ML estimates for known or invented materials

Calculations on tetragonal Al₆Bi₂Fe₃O₁₈Sc [I4mm, no. 107] with ML-r2SCAN yield a modulus of rigidity of 91 GPa.
With ML-r2SCAN, we obtain for monoclinic CuPd [C2/m, no. 12] a modulus of rigidity of 52 GPa.
With ML-r2SCAN, we obtain for NiNb8Hf3 [P3m1] a modulus of rigidity of 39.0 GPa.
Calculations on rhombohedral PV₃ [R3̄m, no. 166] with ML-r2SCAN yield a modulus of rigidity of 112 GPa.
Calculations on rhombohedral GeO₈W₂ [R3m, no. 160] with ML-r2SCAN yield a modulus of rigidity of 50 GPa.
With ML-r2SCAN+rVV10, we obtain for trigonal FeO₈Os₂ [P3̄, no. 147] a modulus of rigidity of 19.3 GPa.
With ML-r2SCAN, we obtain for Ta15Ga2Re3Ir10 [P4mm] a modulus of rigidity of 108 GPa.
Calculations on cubic Sc₃Sn [Pm3̄m, no. 221] with ML-r2SCAN yield a modulus of rigidity of 45.6 GPa.